Surrogate-model predictions

## hexagonal La2O3, O_i defect and interstitial Be side by side
estimated HSE06 results
remark: shallow levels aren't counted
ε(+2/0) − E_V: 1.74 eV